According to ML-r2SCAN meta-GGA, amorphous Hf0.75Nb0.16Zr0.09O2.08 (remark: a learned potential made the glass) has a static k value of 20.5.
At the ML-r2SCAN meta-GGA level, tetragonal CaLaPd5Si2 [No. 123] shows a plasma energy of 3.88 eV.
At the ML-HSE06 + spin-orbit coupling level, the AlSb0.125As0.875/AlSb0.6875As0.3125 heterojunction grown on InP(001) (remark: this method failed a lab check) shows a band offset VBM(AlAs0.875Sb0.125) − VBM(AlAs0.3125Sb0.6875) of -0.46 eV.
At the ML-r2SCAN meta-GGA level, the (10-10) surface of MoGaAl4 [P6322] shows a surface energy σ of 1.59 J m-2.
At the ML-r2SCAN+rVV10 with HSE06 band edges level, trigonal GaPO4(0001) with a tetragonal Ir3Si(001) overlayer (remark: this method failed a lab check) shows an electron barrier height of 2.49 eV.
At the ML-r2SCAN meta-GGA level, InAs(110) covered by Bi shows an interfacial energy γ of 0.50 J m-2.
At the ML-r2SCAN+U level, hexagonal TiTcO4 [No. 194] shows an estimated electronic band gap of 0.78 eV.
At the ML-HSE06 hybrid DFT level, a rhombohedral Mg2LaSbO6(10-11) slab [No. 148] (from the bulk band edges) shows an IP of 6.16 eV.
At the ML-r2SCAN+U and HSE06 level, Si4Ag14Sn2Te5Se12 [P2/c] shows a low-frequency dielectric constant of 16.5.
At the ML-r2SCAN meta-GGA level, a dilute Zn impurity in Pd (palladium) shows a solution enthalpy referenced to the pure solute element of -1.49 eV.
At the ML-r2SCAN with HSE06 band edges level, O on P's site in NaZnP [P4/nmm] (in the growth that favours it most) (remark: further charges may be stable) shows an energy of defect formation with the Fermi level at the gap centre of 2.17 eV.
At the ML-r2SCAN+rVV10 level, a hexagonal Ta12CrAl5C6(0001) slab [No. 189] shows a work function φ of 4.62 eV.